# ML estimates for real and hypothetical materials

Crystal & Symmetry & System & Functional & Remark & Result \\
\hline
monoclinic Mn2 Na4 O10 Si3 & C2/c, no. 15 & - & ML-r2SCAN+U & - & hole mass 15.9 m_e \\
orthorhombic B2 Ni1 O6 Th1 & Pmn2$_1$, no. 31 & - & ML-HSE & - & electronic permittivity 3.62 \\
amorphous Si$_{0.75}$Al$_{0.25}$O$_x$N$_y$ (N/(N+O) = 0.15) & - & - & ML-r2SCAN with HSE06's shift & a learned potential made the glass; this method failed a lab check & predicted Tauc gap 6.05 eV \\
LaYSb2Se6 & Pmn21 & - & ML-r²SCAN & - & energy of formation -1.25 eV/atom \\
BaHgSe2 & Pca21 & - & ML-r²SCAN & without LO-TO splitting & top optical phonon 228 cm-1 \\
crystalline W$_3$TaC$_4$/hafnium oxide, with 2 interfacial O atoms per nm² & - & - & ML-r²SCAN & a learned potential made the glass; this method failed a lab check & effective work function 4.82 eV \\
Im-3m Ta(110) on P63/mmc Pt2B(0001) & - & - & ML-r2SCAN+rVV10 & this method failed a lab check & work of separation 5.09 J/m² \\
orthorhombic Al1 Nd3 O6 & Cmc2$_1$, no. 36 & missing O atom & ML-HSE & further charges may be stable; 4f levels left out & transition level above valence band (+1/0) 4.46 eV \\
tetragonal Ag1 At4 Ga1 & I$\bar{4}$, no. 82 & - & ML-r2SCAN and r2SCAN+rVV10 & - & electronic permittivity 5.62 \\
triclinic Cu1 Ge1 O6 W1 & P$\bar{1}$, no. 2 & - & ML-r2SCAN+U and HSE06 & - & electronic permittivity 4.46 \\
monoclinic Ba1 O5 Sn1 Ti1 & C2/c, no. 15 & - & ML-r²SCAN & - & static permittivity 21.9 \\
amorphous In$_2$O$_3$-MgO-SnO$_2$-Ga$_2$O$_3$ (31.7 mol% In$_2$O$_3$, 27.6 mol% SnO$_2$ and 6.2 mol% Ga$_2$O$_3$, balance MgO) & - & - & ML-r2SCAN+rVV10 & a learned potential made the glass & formation energy -2.02 eV/atom \\
rhombohedral Al2 Ge2 Ni3 & R$\bar{3}$m, no. 166 & - & ML-r²SCAN & - & bulk modulus 146 GPa \\
hafnium ditelluride/1L-PtTe$_2$ contact & - & - & ML-r2SCAN+rVV10 with HSE06 band edges & this method failed a lab check & electron barrier 0.85 eV \\
cubic Ca1 Hf3 N4 & Pm$\bar{3}$m, no. 221 & - & ML-r²SCAN & - & phonon-limited resistivity at 300 K 16.8 μΩ cm \\
ScAs3S6 & P-1 & (11-1) surface & ML-r2SCAN+rVV10 & - & ionization energy 5.91 eV \\
Zn0.1875Mg0.8125S0.0625Se0.9375/In0.625Al0.375As on In0.625Al0.375As(001) & - & - & ML-HSE06 + SOC & this method failed a lab check & hole barrier from the first layer into the second -1.47 eV \\
amorphous Sb$_{23}$Se$_{66}$Si$_{11}$ & - & - & ML-r2SCAN+D3 & a learned potential made the glass & formation energy -0.24 eV/atom \\
Na2Hf(OH)6 & R-3 & - & ML-r2SCAN+rVV10 & - & shear modulus 21.8 GPa \\
rhombohedral Bi3 In1 S6 & R3m, no. 160 & - & ML-r2SCAN and r2SCAN+rVV10 & - & static permittivity 46.8 \\
hafnium monosilicide/hafnium oxide, with 2 interfacial O atoms per nm² & - & - & ML-r²SCAN & a learned potential made the glass & unrelaxed work of separation 3.23 J/m² \\
hexagonal Ba4 Cu1 Pt2 Zn1 & P$\bar{6}$m2, no. 187 & - & ML-r²SCAN & without LO-TO splitting & top optical phonon 189 cm-1 \\
orthorhombic B3 Ga1 O10 Si2 & P2$_1$2$_1$2, no. 18 & - & ML-r²SCAN & - & mean linear thermal expansion at 300 K 4.0 ppm/K \\
orthorhombic Se1 Si1 & Cmc2$_1$, no. 36 & at 300 K & ML-r2SCAN+rVV10 & - & isotopically pure lattice thermal conductivity 11.2 W/(m K) \\
rhombohedral Mo1 Ni1 O6 & R$\bar{3}$, no. 148 & - & ML-r2SCAN+U & - & predicted band gap 0.98 eV \\
ZrOs on a Ga$_2$AsP(001) substrate & - & - & ML-r²SCAN & - & interface energy 0.59 J/m² \\
solid solution of nickel in iridium at a temperature of 450 K & - & - & ML-r²SCAN & - & free energy of segregation to grain boundaries -0.23 eV \\
Ta2Ti4Al3C3 & C2/c & - & ML-r²SCAN & - & energy of formation -0.76 eV/atom \\
cubic Cr3 Pd2 Pt23 Sc4 & Pm$\bar{3}$n, no. 223 & (100) surface plane & ML-RPBE & - & adsorption energy of CO by RPBE -1.58 eV \\
Tl5S2I & I4/mcm & (101) surface, from the bulk band edges & ML-HSE & - & ionization energy 4.27 eV \\
amorphous SnO$_2$-ZnO-SiO$_2$ (17 mol% ZnO and 11 mol% SiO$_2$, balance SnO$_2$) & - & - & ML-r2SCAN+rVV10 & a learned potential made the glass & formation energy -1.85 eV/atom \\
tetragonal Fe1 N4 Th4 & I4/mmm, no. 139 & - & ML-r2SCAN, quasi-harmonic to first order & - & mean linear thermal expansion at 300 K by r2SCAN 6.7 10⁻⁶/K \\